monolayer MoSi2N4 on Ga(010) by ML-r2SCAN+rVV10 → ideal work of separation (unrelaxed) 0.25 J/m2
Er/4H-SiC(0001) metal-semiconductor junction by ML-r2SCAN with HSE06 band edges (remark: this method failed a lab check; 4f levels left out) → n-SBH 1.20 eV
Al$_{16}$In$_8$AsN$_{23}$ in Pm, (10$\bar{1}$) slab by ML-r2SCAN → surface energy 1.82 J/m2
CaSnO3 in Pnma, Sb on Sn's site by ML-DD-RSH-CAM (remark: further charges may be stable) → (+/0) defect level above the top of the valence band 5.46 eV